Surrogate-model predictions

P6/mmm MgB2(10-10) on Pbcn Mo2C(101) | estimated r2SCAN+rVV10 | work of interfacial separation 5.7 J/m2
V3Ge (111) (Pm-3n)/In (101) (I4/mmm) interface | estimated r2SCAN+rVV10 | work of interfacial separation 2.75 J/m2
FeAl3Si2 (001) (Pbcn)/Gd2BiO2 (001) (I4/mmm) interface | estimated r2SCAN+rVV10 | work of interfacial separation 2.28 J/m2
P63/mcm Zr5Al3C(10-10) on Pnma LaInO3(100) | estimated r2SCAN+rVV10 (remark: this method failed a lab check: work of separation) | work of interfacial separation 3.17 J/m2
P63/mmc WB2(0001) on Pm-3m PrHg(110) | estimated r2SCAN+rVV10 | work of interfacial separation 3.04 J/m2
P6/mmm HfB2(10-11) on F-43m GaN(100) | estimated r2SCAN+rVV10 (remark: this method failed a lab check: work of separation) | work of interfacial separation 4.72 J/m2
Fd-3m NdPt2(100) on P-43m Cu3NbS4(100) | estimated r2SCAN+rVV10 (remark: this method failed a lab check: work of separation) | work of interfacial separation 1.85 J/m2
PdGe (011) (Pnma)/ScGe2 (001) (Cmcm) interface | estimated r2SCAN+rVV10 | work of interfacial separation 1.76 J/m2
Si-terminated Mo3Si (110) with an Au (111) overlayer | estimated r2SCAN+rVV10 (remark: this method has passed no lab check, and failed one on pairs that react) | work of separation (WoS) 2.59 J/m2
Bi(0001) on NaCl(110) (rock salt structure) | estimated r2SCAN+rVV10 (remark: this method failed a lab check: a work of adhesion's change between two substrates) | work of separation (WoS) 0.25 J/m2
YZn (100) (Pm-3m)/Na (111) (Im-3m) interface | estimated r2SCAN+rVV10 | work of interfacial separation 1.16 J/m2
MoP (10-11) (P-6m2)/Ga2Te5 (121) (I4/m) interface | estimated r2SCAN+rVV10 (remark: this method failed a lab check: work of separation) | work of interfacial separation 1.72 J/m2